V(Br)[0] in Pb₃O₂Br₂ (Pnma) (Br-rich) was studied in ML-r2SCAN+rVV10, where its defect formation enthalpy ΔHf equals 3.31 eV.
V(S)[0] in BaSbSe₂S (P2₁/c) (S-rich) was studied in ML-r2SCAN+rVV10, where its defect formation enthalpy ΔHf equals 1.00 eV.
A neutral P vacancy in NiPS3 (R-3) (P-rich) was studied in ML-r2SCAN+rVV10, where its defect formation enthalpy ΔHf equals 2.88 eV.
Within ML-DFT (r2SCAN), a neutral B vacancy in NiBO2 (P63/mmc) (B-rich) is found to have a defect formation enthalpy ΔHf of 2.34 eV.